Properties predicted by machine learning for known or invented materials (not calculations).

ML-r2SCAN run on ZnMo24Ir24Pt3 (Fm-3m) finished: G-modulus = 172 GPa
ML-r2SCAN run on monoclinic EuHfGe2O7 (No. 5) finished: G-modulus = 51 GPa